Neural-network predictions for materials that may not exist (not calculations):

With ML-r2SCAN+rVV10, we obtain for non-crystalline indium silicon phosphorus aluminum oxide (Si/(In+Si+P+Al) = 0.28, P/(In+Si+P+Al) = 0.06, Al/(In+Si+P+Al) = 0.06) (remark: a learned potential made the glass) a Young's modulus of 91 GPa.